Estimates, from a fitted model

For each compound: ML-estimated atomic volume [Å³]; ML-estimated highest optical mode frequency [cm⁻¹]
B2Ru2Y: 13.9, 702
HfZn3Te5: 28, 213
F6Na2Ni: 12.3, 643
thionyl fluoride: 16.3, 1198
AsHoMnO: 17.2, 442
Mo18O28Rh5 (P2_1/c, No. 14): 11.2, 676
ClLiO6Rb4: 18.3, 911
Cs2CuSe2O6: 19.2, 858
HfMo2S8Cl14O2: 26, 906
I41/amd ZnMn1.85Ru0.15O4: 10.9, 672
Br7Eu2K: 33, 188
OsSi2 (C2/m, No. 12): 13.9, 513
Fd-3m Li3MgPd2BrO6: 11.4, 686
AuBe2F2LiS3: 15.4, 776
BaH2Br2O5: 15.7, 1623
Sr3Ta2S9: 23, 430
Nb2O12V3: 15.9, 1007
Co2Cu3EuO7: 11.1, 659
Rb0.8Cs0.2O3: 19.4, 1158
BFe3O12Sc4: 10.7, 954
CoH10O4C6Cl4: 12.3, 3097
P7Pd2Rh12: 13.8, 420
Ti0.4Mn0.188Nb0.4Rh0.012PbO3 (P4mm, No. 99): 13.3, 821
B2CeSn2: 18.4, 679
F8I3Sb: 20, 634
Ba2GdPO6: 14.6, 905
CuBrF10: 14.4, 808
C20H8CoBr6O8: 14.7, 3289
PbGaB0.99Eu0.01O4: 12.2, 1274
Co7Si8Sr2: 14.4, 432
Ba0.1Eu0.9O: 17.5, 279
GaPt2Sc: 15.9, 213